Estimates, from a fitted model

# ML-estimated ionization energy [eV]; ML-estimated band gap [eV]; ML-estimated formation enthalpy [eV/atom]; ML-estimated volume per atom [Å³]
Ba2ClRbS4Sn: 5.69 3.10 -1.80 30
Sn0.4Ge0.6S: 5.17 1.37 -0.45 22
CH6NSnF3: 7.38 4.84 -0.97 10.1
Ca3.5Gd0.5Bi3: 3.88 0.34 -1.00 32
ZnH4SC3N3Br: 7.19 4.14 -0.10 14.3
potassium hexachlorohafnate: 7.94 5.06 -2.27 28
CsMg0.92Tb0.08P: 2.43 1.56 -0.81 30
GaP2Sm: 5.11 1.20 -1.05 21